Estimated by a model fitted to DFT

crystal & method & remark & work of separation [J/m^2] \\
\hline
Fm-3m Cu(110) on Pm-3m YAg(100) & ML-predicted r2SCAN+rVV10 & - & 3.5 \\
I4/mmm Rb2HgO2(110) on Pcca BiGaO3(001) & ML-predicted r2SCAN+rVV10 & - & 0.6 \\
rhombohedral Bi3Se4(0001)/tetragonal Zr5Te4(110) interface & ML-predicted r2SCAN+rVV10 & - & 0.8 \\
orthorhombic Pd3S(111)/cubic ScAl3(100) interface & ML-predicted r2SCAN+rVV10 & - & 4.3 \\
hexagonal SrPd5(10-10)/cubic CoSi2(110) interface & ML-predicted r2SCAN+rVV10 & - & 4 \\
P4/mmm NbRu(101) on Fm-3m RbCl(100) & ML-predicted r2SCAN+rVV10 & this method failed a lab check: work of separation & 0.7 \\
P63/mmc Co(10-10) on P6222 TaGe2(10-11) & ML-predicted r2SCAN+rVV10 & - & 3.5 \\
monoclinic TaTe2(20-1)/face-centered cubic Pd(111) interface & ML-predicted r2SCAN+rVV10 & - & 1.7 \\
fcc Cu(100)/full-Heusler Co2MnSn(100) interface & ML-predicted r2SCAN+rVV10 & - & 3.4 \\
cubic TaC(100)/cubic NiMnSb(100) interface & ML-predicted r2SCAN+rVV10 & - & 2.4 \\
orthorhombic NiGe(001)/β-BaO2H2(001) interface & ML-predicted r2SCAN+rVV10 & this method failed a lab check: work of separation & 0.5 \\
trigonal Ge2Sb2Te5(0001)/orthorhombic Si2N2O(010) interface & ML-predicted r2SCAN+rVV10 & - & 0.4 \\
orthorhombic BaCu2S2(001)/hexagonal BaAgP(0001) interface & ML-predicted r2SCAN+rVV10 & - & 0.9 \\
H-phase Ti2AlN(10-10)/delafossite PtCoO2(01-12) interface & ML-predicted r2SCAN+rVV10 & - & 2.1 \\
P63/mcm Zr5Al3C(0001) on Pnma PtSi(101) & ML-predicted r2SCAN+rVV10 & - & 3.5 \\
tetragonal Ta2B(101)/trigonal SiTe2(10-10) interface & ML-predicted r2SCAN+rVV10 & - & 3.4 \\
P42/nmc ZrO2(101) on Cmcm InI(001) & ML-predicted r2SCAN+rVV10 & - & 0.5 \\
orthorhombic Mo2C(111)/trigonal TiSe2(0001) interface & ML-predicted r2SCAN+rVV10 & - & 2 \\
Fd-3m LaRu2(111) on P-3m1 BaMg2Sb2(0001) & ML-predicted r2SCAN+rVV10 & this method failed a lab check: work of separation & 1.9 \\
P4/mmm TiAlN2(001) [rock salt (100)] on Fm-3m LaBi(100) & ML-predicted r2SCAN+rVV10 & - & 1.1 \\
Pt3Sn(111)/PbWO4(101) (scheelite structure) & ML-predicted r2SCAN+rVV10 & this method failed a lab check: a work of adhesion's change between two substrates & 0.7 \\
monoclinic Ba3P14(010)/cubic ScAuSn(100) interface & ML-predicted r2SCAN+rVV10 & - & 1 \\
C49 ZrSi2(010)/K2NiF4-type Ba2ZrS4(001) interface & ML-predicted r2SCAN+rVV10 & this method failed a lab check: work of separation & 1.4 \\
cubic BaMoO3(100)/cubic PbTe(100) interface & ML-predicted r2SCAN+rVV10 & this method failed a lab check: work of separation & 0.9 \\